A fitted model's guesses for possibly hypothetical materials (not simulated directly)

[ML-r²SCAN+rVV10] Ca3Ir4 in R-3m, (10-17) surface: workfunction = 2.99 eV
[ML-r²SCAN+U] CrGa2RhF12 in Pbcn (remark: without LO-TO splitting): highest-frequency Γ mode without LO–TO splitting = 693 cm⁻¹
[ML-r²SCAN] Ba2CdO3 in P-3m1: formation enthalpy = -2.21 eV/atom
[ML-HSE06 + SOC] AlPSb (Sb fraction 0.25)/ZnS0.25Se0.625Te0.125 heterostructure (substrate: Si(110)) (remark: this method failed a lab check): conduction band offset of the second layer with respect to the first layer = 0.36 eV
[ML-r²SCAN+rVV10] PbVO3I in Pnma: electron band mass = 4.1 m₀
[ML-r²SCAN+rVV10] P-6m2 WC(10-10) on R-3m LiRhO2(10-14) (remark: this method failed a lab check): ideal work of separation (W_sep) = 2.97 J m-2
[ML-HSE] Ni3AgTe8Pd in P-4: estimated band-gap energy = 0.00 eV
[ML-r²SCAN and r²SCAN+rVV10] Tl4HgI6 in P4/mnc: optical dielectric constant = 6.46